Surrogate-model predictions (not calculations).

At the ML-r2SCAN meta-GGA level, a neutral vacancy on the Cu sublattice in Rb6BaCu5Hg21P2Pd (Immm, no. 71) (Cu-rich limit) shows an E_form of 0.31 eV.

According to ML-r2SCAN+U and HSE06, TbCo3(BO3)4 (P1, no. 1) has an optical permittivity ε_opt of 4.37.

According to ML-r2SCAN meta-GGA, Ti6Si3P2Rh3 (Cm, no. 8) has a shear modulus of 87 GPa.

At the ML-r2SCAN meta-GGA level, Mg2TaNbV2Tc2 (Amm2, no. 38) shows an estimated E_gap of 0.00 eV.

According to ML-r2SCAN+rVV10, Ga (010) in contact with CaO (001) (remark: this method failed a lab check) has an interface separation energy of 0.66 J m-2.

According to ML-r2SCAN meta-GGA, KTiVO5 (Pnma, no. 62) has an estimated E_gap of 2.98 eV.

At the ML-r2SCAN meta-GGA level, Y5Ga2P (I4/mcm, no. 140) shows an ωp of 1.88 eV.

According to an ML model of the study of a defect (r2SCAN, against HSE06's band edges, with one trapped carrier's self-interaction removed), a Mg-for-Ge substitution in GeN2 (Pa-3, no. 205) (remark: further charges may be stable) has a ΔHf of the defect at EF = E_VBM + Eg/2 in its most favorable growth limit of -0.17 eV.

According to ML-HSE06 + spin-orbit coupling, the In0.25Ga0.75As0.3125Sb0.6875/InAsP (75% P) heterojunction, pseudomorphic on InAs(001) (remark: this method failed a lab check) has a conduction-band offset (InAs0.25P0.75 minus In0.25Ga0.75As0.3125Sb0.6875) of -0.16 eV.

At the ML-HSE06 hybrid DFT level, the (010) surface of CdBeS2 (Pna21) (from the bulk band edges) shows an IP of 6.78 eV.

At the ML-HSE06 with spin-orbit coupling where it matters, over all directions level, Mn2TaN3 (Cmc21) shows an average electron effective mass of 1.06 m_0.

According to ML-HSE06 hybrid DFT, a C-for-P substitution in ZnP2 (zinc diphosphide) (P43212, no. 96) (remark: further charges may be stable) has a (0/−1) level relative to the valence band maximum of 0.52 eV.

According to ML-r2SCAN meta-GGA, Si0.64Mo0.36 glass (remark: a learned potential made the glass) has a mass density (ρ) of 6.18 g/cm^3.

According to ML-r2SCAN+rVV10, the Zn (0001)/single-layer Sb2Te3 junction has a work of separation without relaxation of 0.49 J m-2.

According to ML-r2SCAN+rVV10, the Ir (111)/single-layer MoSSe (S side down) junction has a work of separation without relaxation of 1.41 J m-2.

According to ML-r2SCAN meta-GGA, BaB2Te2S6 (P-1, no. 2) has an average electron effective mass of 0.99 m_0.

According to ML-HSE06 + spin-orbit coupling, the SiGe (21.875% Ge)/HgMgS (12.5% Hg) heterojunction, pseudomorphic on InP(110) (remark: this method failed a lab check) has a valence-band offset (Si0.78125Ge0.21875 minus Hg0.125Mg0.875S) of 2.00 eV.

At the ML-r2SCAN meta-GGA level, Mn8Ga3SiNi4Ge (Pmma) shows a shear modulus of 63 GPa.

According to an ML model of a learned potential, Se0.44Te0.33Sb0.15Si0.08 glass has a mass density (ρ) of 4.87 g/cm^3.

According to ML-HSE06 with spin-orbit coupling where it matters, averaged at 300 K, YFeSiO5 (C2/c, no. 15) has an average effective mass of holes with the HSE06 hybrid functional of 2.96 m_0.

At the ML-r2SCAN meta-GGA level, Zr10Zn5Pd6Pt9 (Cmmm, no. 65) shows an ωp of 2.83 eV.

According to ML-r2SCAN+rVV10, amorphous In63Zn16Sn11Y10 oxide (remark: a learned potential made the glass) has a tensile modulus of 109 GPa.

According to ML-r2SCAN meta-GGA, BiAu2Sn4 (R-3m, no. 166) has an E_form of -0.02 eV atom⁻¹.

According to ML-r2SCAN+rVV10 with HSE06 band edges, Pt3Sn(111) on ZrO2-ended BaZrO3(001) (cubic perovskite structure) has an n-type SBH of 2.29 eV.

At the ML-HSE06 + spin-orbit coupling level, In0.625Al0.375As0.9375Sb0.0625/Hg0.1875Zn0.5Mg0.3125S0.1875Te0.8125 on InP(110) (remark: this method failed a lab check) shows a conduction-band offset (Hg0.1875Zn0.5Mg0.3125S0.1875Te0.8125 minus In0.625Al0.375As0.9375Sb0.0625) of 0.45 eV.

According to ML-r2SCAN+rVV10, SbN2Se2 (C2/m, no. 12) has an E_form of -0.15 eV atom⁻¹.

At the ML-GW (G0W0 from r2SCAN) level, MgZn3S4 (Pmn21) shows an estimated E_gap of 4.20 eV.

At the ML-r2SCAN+rVV10 level, tetragonal Tb2O2Te (101) on cubic K2Se (110) (remark: this method failed a lab check) shows a work of separation per unit area of 0.70 J m-2.

At the ML model of the study of adsorption in HSE06+D4 (starting from r2SCAN's structures) level, FeRhPd2(001) surface (P4mm, no. 99) shows an adsorption energy ΔE_H calculated with HSE06+D4 of -0.52 eV.

At the ML-r2SCAN meta-GGA level, a film of WSi2 on GaSb (110) shows a γ_int of 1.83 J m-2.

According to ML-r2SCAN with HSE06 band edges, a F-for-O substitution in La2Hf2O7 (lanthanum hafnium oxide) (Fd-3m, no. 227) (optimal growth conditions for forming the defect) (remark: further charges may be stable) has a ΔHf (EF = E_VBM + Eg/2) of -1.19 eV.

At the ML-r2SCAN meta-GGA level, La3SbO7(101) surface (Cmcm, no. 63) shows an energy of adsorption of OH (r²SCAN meta-GGA) of 0.23 eV.